Surrogate-model predictions

With ML-r2SCAN+rVV10, we obtain for pyrochlore La2Sn2O7(100) covered by orthorhombic MoO3(100) a work of separation (WoS) of 0.8 J/m². With ML-r2SCAN+rVV10, we obtain for CuZn(110) on Ti-ended Ti3SiC2(0001) (312 MAX structure) (remark: this method has passed no lab check, and failed one on pairs that react) an interfacial cleavage energy of 3.9 J/m². With ML-r2SCAN+rVV10, we obtain for tetragonal MoSi2(001) covered by monoclinic Nb2Se3(10-1) a work of separation (WoS) of 0.9 J/m². Calculations on cubic Ba3SnO(110) covered by rhombohedral LiPb(10-11) with ML-r2SCAN+rVV10 yield a work of separation (WoS) of 0.9 J/m². Calculations on hexagonal TiB2(10-12) covered by rutile IrO2(110) with ML-r2SCAN+rVV10 yield a work of separation (WoS) of 5.6 J/m². With ML-r2SCAN+rVV10, we obtain for trigonal SrMg2Bi2(0001) covered by tetragonal AgYTe2(101) a work of separation (WoS) of 0.6 J/m². Calculations on delafossite PtCoO2(0001) covered by hexagonal NbN(10-12) with ML-r2SCAN+rVV10 yield a work of separation (WoS) of 5.8 J/m². With ML-r2SCAN+rVV10, we obtain for tetragonal Sr4As2O(001) covered by B2 HoRh(100) (remark: this method failed a lab check: work of separation) a work of separation (WoS) of 1.8 J/m². Calculations on orthorhombic InI(111) covered by cubic PbTe(110) with ML-r2SCAN+rVV10 yield a work of separation (WoS) of 0.4 J/m². With ML-r2SCAN+rVV10, we obtain for monoclinic ZrS3(001) covered by antifluorite Na2Te(110) a work of separation (WoS) of 0.3 J/m². Calculations on orthorhombic RuP2(101) covered by monoclinic AlNbO4(001) with ML-r2SCAN+rVV10 yield a work of separation (WoS) of 0.7 J/m². With ML-r2SCAN+rVV10, we obtain for cubic MgSe2(110) covered by cubic LuRh2(110) (remark: this method failed a lab check: work of separation) a work of separation (WoS) of 2.7 J/m². With ML-r2SCAN+rVV10, we obtain for cubic Cu3Au(110) covered by antiperovskite Ti3AlN(100) a work of separation (WoS) of 3.1 J/m². Calculations on monoclinic ZrO2(111) covered by wurtz-kesterite Ag2ZnSiS4(010) with ML-r2SCAN+rVV10 yield a work of separation (WoS) of 0.8 J/m². Calculations on tetragonal W5Si3(100) covered by cubic ZrC(100) with ML-r2SCAN+rVV10 yield a work of separation (WoS) of 3.3 J/m². Calculations on monoclinic Pd7Se2(100) covered by cubic CoSi2(110) with ML-r2SCAN+rVV10 yield a work of separation (WoS) of 3.1 J/m². Calculations on tetragonal PdS(001) covered by rhombohedral Ca2AsI(10-14) with ML-r2SCAN+rVV10 yield a work of separation (WoS) of 1.2 J/m². Calculations on hexagonal Nb3S4(10-10) covered by cubic Laves phase PrPt2(110) with ML-r2SCAN+rVV10 yield a work of separation (WoS) of 2.1 J/m². Calculations on zircon-type HfSiO4(110) covered by tetragonal Ca4As2O(001) with ML-r2SCAN+rVV10 yield a work of separation (WoS) of 0.6 J/m². With ML-r2SCAN+rVV10, we obtain for trigonal CaMg2Bi2(0001) covered by rock-salt CdO(100) a work of separation (WoS) of 1.3 J/m². With ML-r2SCAN+rVV10, we obtain for Pnma NiSi(011) on I41md TaP(001) a work of separation (WoS) of 4.4 J/m². Calculations on L10 MnPt(101) covered by tetragonal TiH2(101) with ML-r2SCAN+rVV10 yield a work of separation (WoS) of 2.8 J/m². Calculations on hexagonal Tm(0001) covered by monoclinic TaSe3(10-1) with ML-r2SCAN+rVV10 yield a work of separation (WoS) of 3 J/m². Calculations on antiperovskite Ti3AlN(110) covered by antiperovskite Ti3InN(111) with ML-r2SCAN+rVV10 yield a work of separation (WoS) of 3.8 J/m². With ML-r2SCAN+rVV10, we obtain for Cmcm BaPd(010) on P-3m1 Ag2F(10-10) a work of separation (WoS) of 2 J/m². With ML-r2SCAN+rVV10, we obtain for hexagonal CdSe(11-20) covered by α-Pt2Si(112) (remark: this method failed a lab check: work of separation) a work of separation (WoS) of 1 J/m². Calculations on Pm-3m HoHg(110) on Fd-3m Ti2C(110) with ML-r2SCAN+rVV10 yield a work of separation (WoS) of 3.2 J/m². With ML-r2SCAN+rVV10, we obtain for orthorhombic AlInN2(100) [wurtzite (11-20)] covered by tetragonal Cr5B3(101) (remark: this method failed a lab check: work of separation) a work of separation (WoS) of 3.2 J/m². Calculations on F-43m ScPdSb(110) on F-43m DyNiSb(110) with ML-r2SCAN+rVV10 yield a work of separation (WoS) of 2.8 J/m². Calculations on tetragonal LuPO4(100) covered by orthorhombic W2C(101) with ML-r2SCAN+rVV10 (remark: this method failed a lab check: work of separation) yield a work of separation (WoS) of 1.5 J/m². With ML-r2SCAN+rVV10, we obtain for cubic HfRu(111) covered by WC-type ZrTe(11-20) a work of separation (WoS) of 3.1 J/m². Calculations on the corundum-structured Al2O3(11−20)–Hf(0001) interface with ML-r2SCAN+rVV10 (remark: this method failed a lab check: a work of adhesion's change between two substrates) yield an interfacial cleavage energy of 2.3 J/m².